At the ML-r2SCAN meta-GGA level, LaV2Cu3Ge2C (P-6m2) shows a localised surface plasmon Q factor (−ε_1/ε_2) for 633 nm light of 0.01.

At the ML-r2SCAN meta-GGA level, Pt₅GeSb (P4/mmm, no. 123) shows a daylight transmittance of a 10 nm film of 13.1 %.

According to ML-r2SCAN meta-GGA, the V_Zn⁰ defect in Zn₂Sn₃ (P6₃/mmc, no. 194) (in the zinc-rich limit) has a formation energy of the unrelaxed defect of 0.57 eV.

According to ML-r2SCAN meta-GGA, Sr₂CdGa (Fmmm, no. 69) has a free-carrier plasma energy without interband screening of 4.05 eV.